Estimated by a model fitted to DFT

Calculations on Y migration by the vacancy mechanism in HfO2 (space group Pca21) (polar orthorhombic, on Hf's site, paired with a vacancy of Hf, charge -5) with surrogate r²SCAN yield a migration barrier of 2.87 eV.
With ML-r²SCAN, we obtain for Mo migration by the interstitial mechanism in TiO2 (space group I41/amd) (anatase, charge +2) a migration barrier of 1.49 eV.
With ML-predicted r²SCAN, we obtain for migration of the manganese interstitial in 4H-carborundum (q = +2) a migration barrier of 2.88 eV.
With estimated r²SCAN, we obtain for oxygen-vacancy-assisted migration of oxygen-site carbon in tetragonal zirconium(IV) oxide (q = +2) a migration barrier of 2.1 eV.
Calculations on migration of the bromine interstitial in elemental silicon (q = -1) with surrogate r²SCAN yield a migration barrier of 1.07 eV.
Calculations on phosphorus-vacancy-assisted migration of phosphorus-site chlorine in indium monophosphide (q = +3) with estimated r²SCAN yield a migration barrier of 2.23 eV.
Calculations on cadmium-vacancy-assisted migration of cadmium-site tin in cadmium(II) telluride (q = -2) with ML-r²SCAN yield a migration barrier of 1.34 eV.
With surrogate HSE, we obtain for Sn migration by the vacancy mechanism in GaSb (space group F-43m) (zinc-blende, on Ga's site, paired with a vacancy of Ga, charge -1) a migration barrier of 1.78 eV.